Formula & Space group & Functional & F$_{vib}$(1000 K) [meV atom⁻¹] \\
\hline
Al$_3$At$_2$K$_6$O$_{26}$Re$_3$W$_3$ & P$\bar{1}$, #2 & ML-r²SCAN & -274 \\
CuGaMg$_2$Se$_4$ & I$\bar{4}$2m, #121 & ML-r²SCAN & -404 \\
B$_6$MnO$_{18}$Pb$_6$Y & P$\bar{1}$, #2 & ML-r2SCAN+U & -218 \\
C$_7$Ge$_2$Mg$_{15}$Sc$_{14}$Y$_7$ & P4mm, #99 & ML-r²SCAN & -324 \\
Np(PO4)F & P21/c & ML-r²SCAN & -200 \\
Fr3K3MnSnSe6 & P3 & ML-r2SCAN+rVV10 & -547 \\
GaK$_{10}$Mo$_2$O$_{20}$P$_3$ & P$\bar{6}$m2, #187 & ML-r²SCAN & -259 \\
Ba$_7$NiO$_{12}$Si$_2$ & R32, #155 & ML-r2SCAN+U & -296 \\
Cu$_5$Hf$_2$In$_2$Rh$_3$S$_3$Se$_9$ & P1, #1 & ML-r²SCAN & -422 \\
Al(OH)$_3$ (aluminum hydroxide) & P2$_1$/c, #14 & ML-r²SCAN & 20 \\
Ba$_8$Fe$_2$O$_{13}$Ru$_2$ & C2/m, #12 & ML-r2SCAN+U & -326 \\
CeK$_2$O$_8$UW & R$\bar{3}$m, #166 & ML-r²SCAN & -288 \\
LaMgNi$_2$ & Fm$\bar{3}$m, #225 & ML-r²SCAN & -473 \\
LiP$_2$Pd$_2$ & P4/nmm, #129 & ML-r²SCAN & -356 \\
As$_2$CrF$_2$MgO$_8$V & P$\bar{1}$, #2 & ML-r2SCAN+U & -183 \\
Ba$_5$O$_{15}$Sb$_4$ & P$\bar{3}$c1, #165 & ML-r²SCAN & -266 \\
O$_4$RaSn$_3$ & P$\bar{6}$2c, #190 & ML-r²SCAN & -343 \\
Na$_2$O$_6$Si$_2$Zn & Fdd2, #43 & ML-r²SCAN & -188 \\
GaScTe & Pm, #6 & ML-r2SCAN+rVV10 & -441 \\
double perovskite Gd$_2$MgO$_6$Ti & - & ML-r²SCAN & -221 \\
As$_3$Cd$_2$Ge$_2$P & P$\bar{1}$, #2 & ML-r2SCAN+rVV10 & -409 \\
LiZnSbW4O11 & Pmn21 & ML-r2SCAN+U & -212 \\
Ge$_6$NbTa$_3$ & I4/mmm, #139 & ML-r²SCAN & -382 \\
CrO$_6$Sr$_3$ & Cmc2$_1$, #36 & ML-r²SCAN & -279 \\